Properties predicted by machine learning for real and hypothetical materials:

CaBi2As2O7 (space group R32) by ML-r²SCAN shifted to the HSE06 gap -> refractive index at 589 nm 2.12
K4Na3In8GaBr16 (space group P2/m) by ML-r²SCAN+rVV10 shifted to the HSE06 gap -> refractive index at 589 nm 2.25
SrLa2Te4 (space group Cmcm, #63) by ML-r²SCAN+rVV10 shifted to the HSE06 gap -> refractive index at 589 nm 3.15
HgCuF4 (space group P21/c, #14) by ML-r²SCAN shifted to the HSE06 gap -> refractive index at 589 nm 1.70